Formula  Symmetry  Case  Method  Remark  ΔEf of the defect at midgap under optimal growth conditions for its formation [eV]
Bi4As2Se3  P-3m1  Pb on Bi's site  an ML model of the study of a defect (r2SCAN+rVV10, against HSE06's band edges)  further charges may be stable  0.32